Rough figures, taken from calculations and perturbed at random.

Note on As_Ga-Sn_Ga in GaAs: trap level Et − Ev (+/0) with approximate r²SCAN is 1.5 eV.
Modelling F_O-V_O in rutile TiO2 (remark: sensitive to the host's soft mode; F_O–v_O(+3) may not be converged) with approximate HSE, one finds that the trap level Et − Ev (3+/+) is 2.65 eV.
The approximate PBE0 number for the trap level Et − Ev (0/2−) of In_Hf-Cu_i in monoclinic HfO2 (P21/c, no. 14) (remark: the host may rearrange around In_Hf–Cu_i(-2)) is about 5.8 eV.
For W on Hf's site next to a vacancy of Hf in HfZrO4 (Pc, an ordered alloy) (remark: the host may rearrange around W_Hf–v_Hf(+1); W_Hf–v_Hf can rearrange into a lower defect; a level of W_Hf–v_Hf may be missing), the trap level Et − Ev (+/2−) expected from approximate r²SCAN is 0.6 eV.
Question: For the Zr_Y defect in cubic Y2O3, what is the trap level Et − Ev (0/−) in approximate r²SCAN? Answer: about 4.78 eV.
The trap level Et − Ev (+/0) that approximate PBE0 assigns to N on O's site next to Si on Al's site in α-Al2O3 (R-3c) is about 2.2 eV.
As for Ge on Si's site next to interstitial N in diamond cubic Si (Fd-3m), the trap level Et − Ev (+/0) with approximate r²SCAN comes out at 0.90 eV.
If approximate r²SCAN is used for Mg_Zn-F_i in InGaZnO4 (P2/m, no. 10, compositionally ordered alloy) (remark: Mg_Zn–F_i can rearrange into a lower defect), the resulting trap level Et − Ev (0/−) is about 1.02 eV.
Here the trap level Et − Ev (−/2−) for V_Si-Li_i in α-quartz SiO2 (P3221, no. 154) (remark: the host may rearrange around v_Si–Li_i(-1)) is given by approximate HSE as about 4.2 eV.
The table lists the approximate r²SCAN trap level Et − Ev (+/0) for Sn_Ga-Sn_Ga in GaN (remark: at or just beyond a band edge in HSE06) as 2.41 eV.
Entry for Mg_Si-C_i in 4H-SiC (remark: Mg_Si–C_i(+2) can rearrange into a lower defect; Mg_Si–C_i can rearrange into a lower defect): approximate HSE trap level Et − Ev (2+/+) = about 0.38 eV.
What does approximate r²SCAN give for the trap level Et − Ev (6+/3+) of C on O's site next to Mo on In's site in bixbyite In2O3 (Ia-3) (remark: C_O–Mo_In(+6) has rearranged away from the named sites; C_O–Mo_In(+6) may not be converged; the host may rearrange around C_O–Mo_In(+6); a level of C_O–Mo_In may be missing)? about -0.26 eV.
Note on Ca_La-Mg_Al in rhombohedral LaAlO3: trap level Et − Ev (0/2−) with approximate HSE is about 0.60 eV.
In the case of V_Si-V_Si in 4H-SiC (P63mc, no. 186) (remark: v_Si–v_Si(-1) can rearrange into a lower defect; v_Si–v_Si(-2) can rearrange into a lower defect; the host may rearrange around v_Si–v_Si(-1)), the trap level Et − Ev (−/2−) from approximate HSE is 2.32 eV.
